Estimates, from a fitted model

ML-estimated elastic constant C44 [GPa]:
Fe0.01Ni0.99: 131
Ca2.1Y0.22F0.9: 16.3
PbMg0.7Nb0.3O3: 63
Mn2Be: 125
CoIr2In: 83
V2GeO7: 33.4
C0.05Os0.95: 252
ScRh2B2C: 46.0
Au0.48Pd0.52: 70
Rb5TeBr6Cl3: 6.0
NbTl3O4: 10.3
CeMg0.94Ni4Pt0.06: 63
Sr5P3Br: 22.8
Fe0.6V0.4: 105
Sr0.9La0.1: 10.2
Zr0.5W0.5: 62
Cu2SiO4: 49.3
Tl2AgBiCl6: 8.9
MoB1.576Ge0.394: 180
Au3B (Pm-3n): 26.0